Approximate values: calculated results with some random noise added.

For Y3Ge5 on ZnO(0001) (remark: this method failed its lab check), the hole barrier at the approximate r2SCAN with HSE06 band edges level of theory is 2.90 eV.
The table lists the approximate r2SCAN with HSE06 band edges hole barrier for NiAl deposited on Si(110) (remark: this method failed its lab check) as 0.52 eV.
Our approximate r2SCAN with HSE06 band edges estimate of the hole barrier for Sc₃Si₅ deposited on Si(110), with segregated Zr (remark: this method failed its lab check) is 0.2 eV.
Evaluating the hole barrier for Ti₃Ga deposited on Ge(110) (remark: this method failed its lab check) with approximate r2SCAN with HSE06 band edges gives about 0.0 eV.
Result for Cmmm Nb5B6(010) on P-31m Li2ZrF6(10-11) (remark: this method failed a lab check: a barrier's change between two metals on one substrate), approximate r2SCAN+rVV10 with HSE06 band edges level, hole barrier: about 7.51 eV.
For B₀.₉P₀.₁O₁.₆ on 4H-SiC (remark: a learned potential made the glass), approximate r2SCAN with hybrid band edges gives the hole barrier as 3.7 eV.
Approximate r2SCAN+rVV10 with HSE06 band edges | Pm-3m ErMg(100)/P-3m1 HfS₂(0001) (remark: this method failed a lab check: a barrier's change between two metals on one substrate; 4f levels left out) | hole barrier | 1.69 eV
For crystalline WC/Al₂O₃, interfacial oxygen 2 nm⁻² (remark: a learned potential made the glass; doubtful), we find the approximate r2SCAN with HSE06 band edges hole barrier to be about 3.3 eV.
The approximate r2SCAN with HSE06 band edges prediction for the hole barrier of Ru deposited on CdSe(10-10) (remark: this method failed a lab check: a barrier's change between two contacts on one III–V crystal; this method failed a lab check: a barrier's change between two nitrides or other such compounds on Si or Ge) is about 1.87 eV.
Using approximate r2SCAN+rVV10 with HSE06 band edges, we find that the hole barrier for Im-3m Ir₃Ge₇(100)/P4/nmm Bi₂OS₂(001) (remark: this method failed a lab check: a barrier's change between two metals on one substrate) is 0.90 eV.
The approximate r2SCAN with HSE06 band edges functional places the hole barrier for Ti₃Tl/HfO₂ (remark: a learned potential made the glass; doubtful) at 3.75 eV.
In this work, the hole barrier for Mo₂C deposited on Si(001) (remark: this method failed its lab check) at the approximate r2SCAN with HSE06 band edges level is about 0.94 eV.
The hole barrier that approximate r2SCAN with HSE06 band edges assigns to Rh2Sn on 6H-SiC(0001) (remark: this method failed its lab check) is about 1.8 eV.
For VPt₃ deposited on ZnO(10-10) (remark: this method failed its lab check), the hole barrier expected from approximate r2SCAN with HSE06 band edges is about 2.53 eV.
The table lists the approximate r2SCAN with HSE06 band edges hole barrier for crystalline Mo3Ta on amorphous HfSiO4 (remark: a learned potential made the glass; doubtful) as about 4.17 eV.
In approximate r2SCAN+rVV10 with HSE06 band edges, the hole barrier associated with P-6m2 WN(10-10)/P-31m BaSb₂O₆(11-20) (remark: this method failed a lab check: a barrier's change between two metals on one substrate) is about 3.30 eV.
The approximate r2SCAN with HSE06 band edges hole barrier for Ti₃Ir deposited on AlGaN₂(10-10) (remark: this method failed its lab check) is about 2.9 eV.
